Machine-learning estimates, not calculations

| Compound | Case | Functional | Remark | Result |
|---|---|---|---|---|
| monoclinic HfO2 | Be on Hf's site next to interstitial Be | ML-HSE06 | - | binding energy of the complex formed via Be_Hf(-2) + Be_i(+2) → Be_Hf–Be_i(0) 2.59 eV |
| α-Al2O3 | La substituting for Al and Sn on the Al sublattice side by side | ML-HSE06 | - | binding energy of the +1 complex 0.23 eV |
| 3C-SiC | Br_Si-Be_i complex | estimated HSE06 | shallow levels aren't counted | thermodynamic +2/+1 level above the valence band 1.46 eV |